A fitted model's guesses for known or invented materials (not calculations):

SrSn0.25Hf0.75O3/KSb0.5Ta0.5O3 grown on SrTiO3(001); an ML model of a dielectric-dependent hybrid + SOC (remark: this method failed a lab check); conduction band offset of KTa0.5Sb0.5O3 with respect to SrHf0.75Sn0.25O3: -1.50 eV
EuPo in Fm-3m, (110) surface; ML-RPBE; Ead of C using RPBE: 4.47 eV